Calculated results with some random noise added

1. alpha-quartz SiO2 (P3221), As on Si's site next to interstitial O: approximate hybrid DFT (HSE06) (1+/0) level relative to the valence band maximum 2.72 eV
2. monoclinic aluminum oxide (#12), diffusion of interstitial Be, θ-phase, charge state +2: approximate hybrid DFT (HSE06) migration barrier Em in the [0 1 0] direction 0.84 eV
3. 4H-SiC (P63mc), Mg on Si's site next to O on C's site: approximate hybrid DFT (HSE06) (1+/0) level relative to the valence band maximum 0.4 eV
4. aluminum nitride, C at the N position paired with Si at the Al position: approximate hybrid DFT (HSE06) (2+/1+) level relative to the valence band maximum 0.27 eV
5. silicon, substitutional B impurity paired with interstitial Li: approximate hybrid DFT (HSE06) pair binding energy (energy cost of separating the pair) for neutral pair from neutral constituents 1.63 eV
6. monoclinic hafnia (#14), Sn at the Hf position paired with a vacant Hf site: approximate hybrid DFT (HSE06) (remark: the host may rearrange around Sn_Hf–v_Hf(-2); Sn_Hf–v_Hf can rearrange into a lower defect; the host may rearrange around v_Hf(-2)) pair binding energy (energy cost of separating the pair) for (Sn_Hf–Vac_Hf)′′ formed from Sn_Hf× + Vac_Hf′′ 0.35 eV
7. monoclinic ZrO2 (P21/c), Sr on Zr's site next to Sr on Zr's site: approximate hybrid DFT (HSE06) (remark: the host may rearrange around Sr_Zr–Sr_Zr(0); the host may rearrange around Sr_Zr(0)) pair binding energy (energy cost of separating the pair) for (Sr_Zr–Sr_Zr)× formed from Sr_Zr× + Sr_Zr× 1.51 eV
8. tetragonal titanium dioxide (#136), diffusion of interstitial Al, rutile, charge state +3: approximate DFT (r2SCAN) migration barrier Em in the [0 0 1] direction 0.03 eV
9. HfZrO4 (Pc), Sr on Hf's site next to Ti on Hf's site, an ordered alloy: approximate hybrid DFT (HSE06) (remark: the host may rearrange around Sr_Hf–Ti_Hf(0)) (0/2-) level relative to the valence band maximum 0.9 eV
10. β-silicon nitride (#176), B at the Si position paired with a Si-on-N antisite: approximate hybrid DFT (HSE06) (remark: B_Si–Si_N can rearrange into a lower defect) pair binding energy (energy cost of separating the pair) for p-type limit, EF = Ev 3.76 eV